Estimated by a model fitted to DFT

wurtzite AlN, Cl-Be pair (Cl(i)–Be(Al))
functional: ML-predicted HSE06
remark: shallow levels aren't counted
(0/+1) CTL above the VBM: 0.49 eV

cubic InP in F-43m, F-As pair (F(i)–As(In))
functional: ML-HSE06
remark: shallow levels aren't counted
(−1/0) CTL above the VBM: 1.09 eV

beta-Si3N4, Li-Zr pair (Li(i)–Zr(Si))
functional: estimated HSE06
remark: shallow levels aren't counted
(−2/−1) CTL above the VBM: 5.5 eV

rutile SnO2, vacancy-As pair (V(O)–As(O))
functional: ML-HSE06
remark: shallow levels aren't counted
(+5/+7) CTL above the VBM: 0.34 eV

bixbyite In2O3 in Ia-3, I-B pair (I(O)–B(In))
functional: ML-HSE06
remark: shallow levels aren't counted
(+3/+4) CTL above the VBM: 0.22 eV

C in Fd-3m, N-vacancy pair (N(i)–V(C))
functional: surrogate HSE06
remark: shallow levels aren't counted
(−2/−1) CTL above the VBM: 4.64 eV

cubic Y2O3 in Ia-3, K-vacancy pair (K(i)–V(O))
functional: ML-predicted HSE06
remark: shallow levels aren't counted
(+2/+3) CTL above the VBM: 2.84 eV

α-quartz SiO2 in P3221, Sn on Si's site next to Sn on Si's site
functional: ML-estimated HSE06
remark: shallow levels aren't counted
(0/+1) CTL above the VBM: 0.06 eV

MgO in Fm-3m, Ti on Mg's site next to interstitial Cr
functional: estimated HSE06
remark: shallow levels aren't counted
(0/+1) CTL above the VBM: 5.04 eV

HfO2 in Pca21, Te on O's site next to interstitial F
functional: ML-estimated HSE06
remark: shallow levels aren't counted
(+3/+5) CTL above the VBM: 1.07 eV

baddeleyite (ZrO2), Li-vacancy pair (Li(i)–V(O))
functional: surrogate HSE06
remark: shallow levels aren't counted
(0/+1) CTL above the VBM: 4.57 eV

molybdenite (MoS2) in P63/mmc, Li-C pair (Li(i)–C(i))
functional: estimated HSE06
remark: shallow levels aren't counted
(+1/+2) CTL above the VBM: 0.24 eV

wurtzite GaN, Sn-Mo pair (Sn(Ga)–Mo(Ga))
functional: estimated HSE06
remark: shallow levels aren't counted
(0/+1) CTL above the VBM: 3.13 eV

diamond cubic Si in Fd-3m, Cl on Si's site next to interstitial Ni
functional: ML-estimated HSE06
remark: shallow levels aren't counted
(+1/+2) CTL above the VBM: 0.4 eV

α-Al2O3 in R-3c, Fe-B pair (Fe(Al)–B(Al))
functional: ML-HSE06
remark: shallow levels aren't counted
(−2/−1) CTL above the VBM: 7.23 eV

rutile (TiO2), Cu-vacancy pair (Cu(i)–V(Ti))
functional: ML-predicted HSE06
remark: shallow levels aren't counted
(−1/+1) CTL above the VBM: 1.05 eV

zinc-blende GaAs in F-43m, Fe-Sn pair (Fe(i)–Sn(Ga))
functional: surrogate HSE06
remark: shallow levels aren't counted
(+1/+2) CTL above the VBM: 0.38 eV

Cu2O in Pn-3m, Ge on Cu's site next to interstitial C
functional: ML-predicted HSE06
remark: shallow levels aren't counted
(0/+1) CTL above the VBM: 0.67 eV

ZrHfO4 in Pc, Fe-vacancy pair (Fe(i)–V(O)), long-range-ordered alloy
functional: ML-estimated HSE06
remark: shallow levels aren't counted
(0/+1) CTL above the VBM: 3.97 eV

β-Ga2O3 in C2/m, vacancy-Cu pair (V(Ga)–Cu(Ga))
functional: ML-predicted HSE06
remark: shallow levels aren't counted
(−2/−1) CTL above the VBM: 2.18 eV

zinc-blende AlAs, Ga-F pair (Ga(As)–F(As))
functional: ML-estimated HSE06
remark: shallow levels aren't counted
(0/+1) CTL above the VBM: 0.71 eV

sinoite (Si2N2O), Te-N pair (Te(N)–N(O))
functional: ML-HSE06
remark: shallow levels aren't counted
(0/+1) CTL above the VBM: 1.72 eV

4H-SiC in P63mc, F on C's site next to Mg on Si's site
functional: ML-HSE06
remark: shallow levels aren't counted
(0/+1) CTL above the VBM: 1.83 eV

zinc-blende ZnTe, Mn-H pair (Mn(i)–H(i))
functional: ML-predicted HSE06
remark: shallow levels aren't counted
(+1/+2) CTL above the VBM: 0.66 eV